Approximate values from a learned model for materials that may not exist:

an ML model of an optimally tuned hybrid with spin-orbit coupling run on Zn3Al2O9 (space group P21/m) finished: estimated electronic band gap = 6.00 eV
ML-r2SCAN+rVV10 run on monoclinic magnesium zinc cadmium telluride Mg2ZnCd3Te6 (space group C2), (201) slab finished: specific surface energy = 0.43 J/m²
ML-r2SCAN+rVV10 run on baddeleyite-type ZrO2(111)–La(111) interface (remark: this method failed a lab check) finished: work of separation W_sep = 1.62 J/m²
ML-DFT (r2SCAN) run on chrysene (C18H12), temperature: 300 finished: r2SCAN-BTE orientationally averaged lattice thermal conductivity at room temperature in the isotopically pure limit = 6.7 W/(m K)